Predictions of a model fitted to DFT for real and hypothetical materials

the K2FeF4(001) surface (Cmce) was studied in ML-r2SCAN, where its E_surf equals 0.38 J/m².